Surrogate-model predictions

Task: estimate the surrogate r2SCAN+rVV10 result for an AcH2(110) [Fm-3m]/TiRu(100) [Pm-3m] stack.
Answer: ideal work of separation (W_sep) 2.55 J/m^2

Q: What does surrogate r2SCAN+rVV10 give for a Bi2Ru2O7(111) [Fd-3m]/YGa2(0001) [P6/mmm] stack?
A: The ideal work of separation (W_sep) is 4.58 J/m^2.

Q: What does surrogate r2SCAN+rVV10 give for C2/m BaBiO3(10-1) on F-43m ErNiSb(110)?
A: The ideal work of separation (W_sep) is 2.87 J/m^2.

Task: estimate the surrogate r2SCAN+rVV10 result for a HoTl(100) [Pm-3m]/ScS(100) [Fm-3m] stack.
Answer: ideal work of separation (W_sep) 1.86 J/m^2